Machine-learning estimates, not calculations

At the estimated r2SCAN level, interstitial Ta atoms carrying total charge +4 in In2O3 [Ia-3] (bixbyite) shows an energy barrier for diffusion (excluding formation) of 1.66 eV.
At the surrogate HSE06 level, W_Ga–V_Ga pair in charge state -3 in Ga2O3 [C2/m] (β-phase) shows a migration energy of 2.78 eV.
According to ML-r2SCAN, Fe migration by the interstitial mechanism in ZnTe [F-43m] (zinc-blende, charge 0) has a migration energy of 0.51 eV.
At the ML-HSE06 level, Mo_C–V_C pair [+1] in 3C-SiC shows a migration barrier of 5.02 eV.
According to ML-predicted r2SCAN, the +1 state of S on interstitial sites in α-quartz SiO2 has a kinetic barrier to long-range diffusion of 0.82 eV.
At the ML-r2SCAN level, interstitially diffusing As in the +1 charge state in HfSiO4 (zircon-type) shows a migration barrier of 0.73 eV.
At the ML-predicted r2SCAN level, Ca atom at an interstitial site carrying total charge +2 in GaSb (zinc-blende) shows a migration barrier of 1.29 eV.
According to surrogate r2SCAN, Sb_Al–V_Al pair, q = -1 in AlAs (zinc-blende) has a migration barrier of 2.13 eV.
At the surrogate r2SCAN level, Fe on interstitial sites, q = +2 in SnO2 (rutile) shows a long-range migration barrier of 0.55 eV.
According to surrogate r2SCAN, mobile interstitial S in charge state +1 in WSe2 [P63/mmc] (bulk 2H) has a migration barrier of 1.01 eV.
At the estimated r2SCAN level, Be atom at an interstitial site in charge state +2 in YF3 [Pnma] (orthorhombic) shows a diffusion barrier of 0.97 eV.
According to ML-predicted r2SCAN, As(i)(+5) in crystalline InGaZnO4, with Ga and Zn ordered in rows has a migration barrier of 1.96 eV.
At the ML-estimated HSE level, migration of the vanadium interstitial in monoclinic zirconia [P2_1/c, no. 14] (q=+2) shows a migration barrier of 2.67 eV.
According to estimated r2SCAN, interstitial N diffusion in MgO [Fm-3m] (rock-salt, charge +3) has a migration barrier of 1.25 eV.
According to surrogate r2SCAN, interstitially diffusing Ti with charge +1 in Si3N4 [P63/m] (β-phase) has a diffusion barrier of 0.9 eV.
According to ML-r2SCAN, the Zr_N-V_N pair in rock-salt TiN has a kinetic barrier to long-range diffusion of 4.26 eV.
At the estimated HSE06 level, interstitially diffusing Ti [+2] in ZnS (zinc-blende) shows a rate-limiting migration barrier of 1.28 eV.
According to ML-estimated r2SCAN, N(Te) diffusing via V(Te) in charge state +3 in CdTe (zinc-blende) has a migration energy of 1.23 eV.
At the surrogate r2SCAN level, interstitial Hf carrying total charge +2 in TiO2 (rutile) shows a migration enthalpy of 1.82 eV.
According to ML-estimated r2SCAN, interstitial Te in charge state 0 in diamond has an activation energy for migration of 5.35 eV.
According to ML-r2SCAN, Y-site Ca with an adjacent Y vacancy in charge state -4 in YOF (rhombohedral) has an energy barrier for diffusion (excluding formation) of 2.88 eV.
At the ML-predicted HSE06 level, the +3 state of interstitial Nb atoms in zircon, ZrSiO4 shows a long-range migration barrier of 0.62 eV.
According to ML-predicted r2SCAN, O on interstitial sites [0] in MoS2 (bulk 2H) has a diffusion barrier of 1.28 eV.
At the ML-estimated r2SCAN level, Zr on interstitial sites [+4] in CaF2 [Fm-3m] (fluorite-type) shows a kinetic barrier to long-range diffusion of 2.92 eV.
According to ML-estimated HSE06, the -6 state of Be on Ge moving with a neighbouring V_Ge in GeO2 [P42/mnm] (rutile) has a long-range migration barrier of 2.2 eV.
According to ML-predicted r2SCAN, vacancy-mediated In diffusion in Pt [Fm-3m] (fcc, on Pt's site, paired with a vacancy of Pt) has an energy barrier for diffusion (excluding formation) of 1.68 eV.
According to estimated HSE06, interstitially diffusing Ni with charge +3 in ZnO [P63mc] (wurtzite) has an energy barrier for diffusion (excluding formation) of 0.95 eV.
At the ML-r2SCAN level, the interstitial B atom carrying total charge -1 in HfO2 (monoclinic) shows a migration barrier of 1.75 eV.
At the ML-estimated r2SCAN level, the -1 state of the Sb interstitial in LaAlO3 (rhombohedral) shows a diffusion barrier of 0.9 eV.
According to surrogate r2SCAN, Br_int(+1) in zinc-blende BAs has a migration energy of 1.72 eV.
At the ML-predicted r2SCAN level, Cr_Cu + V_Cu complex in Cu (fcc) shows a kinetic barrier to long-range diffusion of 0.75 eV.
At the ML-r2SCAN level, diffusing Ta interstitials [+4] in La2O3 (hexagonal) shows a migration barrier of 1.87 eV.